Estimates, from a fitted model

For each compound: ML-estimated bandgap [eV]; ML-estimated Debye temperature [K]; ML-estimated highest zone-centre phonon frequency [wavenumbers]; ML-estimated room-temperature thermal conductivity [W/(m K)]; ML-estimated formation enthalpy [eV/atom]
Sr4ReSi2SeS9 1.79 270 610 0.79 -1.57
Hg0.01Ga0.99P0.99S0.01 2.24 430 380 31.9 -0.50
SrTl6Te2O10 2.57 190 630 0.86 -1.25
Li2Sr0.95Cd0.05GeS4 (I-42m) 3.67 320 460 2.12 -1.42
GaFeSi3AgSe9 1.72 220 480 1.29 -0.54
GdV2BiTe8 0.13 160 250 0.73 -0.55
RbInSn2Se6 1.82 160 250 0.70 -0.68
cubic RbI0.94Cl0.06 (Fm-3m, #225) 5.92 110 91 1.67 -1.74